Approximate values: calculated results with some random noise added.

Next is Ga substituting for Al or In at the In0.5Al0.5As/InP(001) interface (1.43 × 10¹⁴ atoms per square centimeter), where approximate DFT-r2SCAN puts the shift of the band offsets (In0.5Al0.5As less InP) at about 0.01 eV.
The approximate DFT-HSE06 result for the shift of the band offsets (In0.25Ga0.75N less GaN) of arsenic occupying the nitrogen site at the boundary between the In0.25Ga0.75N layer and the underlying GaN(0001) (2.85 × 10¹⁴ atoms per square centimeter) is about -0.15 eV.
For the shift of the band offsets (GaAs less Ge) of GaAs on Ge(001) with Si incorporated on Ge sites at the interface (1.55 × 10¹⁴ atoms per square centimeter), approximate DFT-r2SCAN yields 0.0 eV.
Modelling interstitial O at the Si0.5Ge0.5/Si(110) interface (0.6 × 10¹⁴ atoms per square centimeter) (remark: the alloy is an ordered stand-in) with approximate DFT-r2SCAN, one finds that the shift of the band offsets (Si0.5Ge0.5 less Si) is -0.01 eV.
Going by approximate DFT-r2SCAN, the shift of the band offsets (Si0.5Ge0.5 less Si) for substitutional C on Ge or Si sites at the Si0.5Ge0.5/Si(111) interface (0.65 × 10¹⁴ atoms per square centimeter) (remark: the alloy is an ordered stand-in) should be about -0.02 eV.
Next is bismuth occupying the phosphorus site at the boundary between the In0.5Al0.5P layer and the underlying In0.5Ga0.5P(001) (0.78 × 10¹⁴ atoms per square centimeter), where approximate DFT-r2SCAN puts the shift of the band offsets (In0.5Al0.5P less In0.5Ga0.5P) at about 0.0 eV.
The approximate DFT-HSE06 data give the shift of the band offsets (Si0.5Ge0.5 less Si) for N in place of Ge or Si at the interface of Si0.5Ge0.5 on Si(110) (1.19×10¹⁴ per cm²) (remark: another sort of site lies lower; the alloy is an ordered stand-in) as about -0.01 eV.
Entry for substitutional N on Ge or Si sites at the Si0.5Ge0.5/Si(110) interface (1.19 × 10¹⁴ atoms per square centimeter) (remark: another sort of site lies lower; the alloy is an ordered stand-in): approximate DFT-r2SCAN shift of the band offsets (Si0.5Ge0.5 less Si) = 0.00 eV.
